Estimates from a network trained on simulations for materials that may not exist (not calculations)

ML-r2SCAN with HSE06 band edges gives LaIr5 on ZnO(000-1) (remark: this method failed a lab check) an electron Schottky barrier of 0.09 eV.
ML-r2SCAN with HSE06 band edges predicts that VIr₃ deposited on ZnSe(001) (remark: this method failed a lab check) has an electron Schottky barrier of 1.47 eV.
ML-r2SCAN with HSE06 band edges predicts that Sc₅Pb₃ deposited on AlGaAs₂(001) (remark: this method failed a lab check) has an electron Schottky barrier of 0.58 eV.
ML-r2SCAN with HSE06 band edges gives LaPt₂ deposited on AlGaSb₂(001) (remark: this method failed a lab check) an electron Schottky barrier of 0.27 eV.
ML-r2SCAN with HSE06 band edges gives YRh₂ deposited on ZnTe(001) (remark: this method failed a lab check) an electron Schottky barrier of 0.87 eV.
ML-r2SCAN with HSE06 band edges gives Hf₂Ga₃ deposited on CdZnTe₂(001) (remark: this method failed a lab check) an electron Schottky barrier of 0.78 eV.
ML-r2SCAN with HSE06 band edges predicts that ScCu₂Ga deposited on AlN(10-10) (remark: this method failed a lab check) has an electron Schottky barrier of 2.44 eV.
ML-r2SCAN with HSE06 band edges predicts that HfPt₃ deposited on 6H-SiC(0001) (remark: this method failed a lab check) has an electron Schottky barrier of 1.49 eV.
ML-r2SCAN with HSE06 band edges predicts that VN deposited on diamond(001) (remark: this method failed a lab check) has an electron Schottky barrier of 4.36 eV.
ML-r2SCAN with HSE06 band edges predicts that Er5Ga3 on InAlP2(001) (remark: this method failed a lab check; 4f levels left out) has an electron Schottky barrier of 0.72 eV.
ML-r2SCAN with HSE06 band edges gives ErS deposited on O-terminated diamond(001) (remark: this method failed a lab check; 4f levels left out) an electron Schottky barrier of 4.02 eV.
ML-r2SCAN with HSE06 band edges gives YNi deposited on c-BN(001) (remark: this method failed a lab check) an electron Schottky barrier of 3.48 eV.
ML-r2SCAN with HSE06 band edges predicts that MoIr3 on α-Ga2O3(0001) (remark: this method failed a lab check) has an electron Schottky barrier of 1.20 eV.
ML-r2SCAN with HSE06 band edges gives HfN deposited on Si(110) (remark: this method failed a lab check) an electron Schottky barrier of 0.51 eV.
ML-r2SCAN with HSE06 band edges gives V3Pd on diamond(110) (remark: this method failed a lab check) an electron Schottky barrier of 4.21 eV.
ML-r2SCAN with HSE06 band edges predicts that PdH deposited on Si(001), with Er segregated at the interface (remark: this method failed a lab check; 4f levels left out) has an electron Schottky barrier of 0.42 eV.